According to ML-r2SCAN, La$_5$Sr$_2$Li$_3$ (Ibam) has an estimated band gap of 0.00 eV.

At the ML-r2SCAN level, CaMnAs$_6$ (C2/m) shows an estimated band gap of 0.00 eV.

At the ML-r2SCAN level, Au$_2$Bi$_2$CoNb (P4mm) shows an estimated band gap of 0.00 eV.

According to ML-r2SCAN, Cu$_4$CdCr$_4$Ta$_6$S$_{20}$ (P-6) has an estimated band gap of 0.04 eV.

According to ML-r2SCAN, TaSc$_3$Zr$_6$N$_{10}$ (P-42m) has an estimated band gap of 0.00 eV.

According to ML-r2SCAN, Ni$_8$Mn$_4$MgSr$_3$Ge$_8$ (I4/mmm) has an estimated band gap of 0.00 eV.

According to ML-PBEsol, Hf$_2$N (P4$_2$/mnm) has an estimated band gap of 0.00 eV.

According to ML-r2SCAN, Fe$_4$Ge$_4$IrPt$_3$ (Pnma) has an estimated band gap of 0.00 eV.

According to ML-r2SCAN+rVV10, Ti4H5Cl2O3P (P21/c) has an estimated band gap of 0.17 eV.

According to ML-r2SCAN+rVV10, AgFr$_2$Br$_3$ (Pnma) has an estimated band gap of 3.02 eV.

At the ML-r2SCAN level, NpAsS (P2$_1$/m) shows an estimated band gap of 0.00 eV.

According to ML-r2SCAN, Yb4MgPd (F-43m) has an estimated band gap of 0.00 eV.